Calculated results with some random noise added

Crystal	Space group	System	Functional	Remark	Result
monoclinic HfO2	-	Sn on Hf's site next to a vacancy of Hf	approximate HSE06	the host may rearrange around Sn_Hf–v_Hf(-2); Sn_Hf–v_Hf can rearrange into a lower defect; the host may rearrange around v_Hf(-2)	complex binding energy, Sn_Hf(0) + v_Hf(-2) → Sn_Hf–v_Hf(-2) 0.28 eV
4H-SiC	P63mc	Mg_Si-C_i pair	approximate HSE06	Mg_Si–C_i can rearrange into a lower defect	energy gain upon Mg_Si(-2) + C_i(0) → Mg_Si–C_i(-2) 0.61 eV
β-Ga2O3	-	C_O-Sn_Ga complex	approximate HSE06	C_O–Sn_Ga(+5) may not be converged	binding energy (positive if they attract) (C_O(+4) + Sn_Ga(+1) → C_O–Sn_Ga(+5)) -1.15 eV
quartz (SiO2)	P3221	nearest-neighbour configuration of an extra F atom between lattice sites and Sn on the Si sublattice	approximate HSE06	Sn_Si–F_i can rearrange into a lower defect; F_i can rearrange into a lower defect	binding energy with pair and constituents neutral 0.88 eV